ML estimates for real and hypothetical materials (not simulated directly)

Calculations on C5H3Ag2N3O5 (space group P21/c) with ML-r2SCAN+rVV10 yield a shear modulus of 11 GPa.
With ML-r2SCAN+rVV10, we obtain for Rh3Pd2 (space group C2/m, No. 12) a shear modulus of 104 GPa.